YCrUO$_{6}$ (P-31c, No. 163); ML-r2SCAN+U; density of states effective mass for electrons 19.0 m0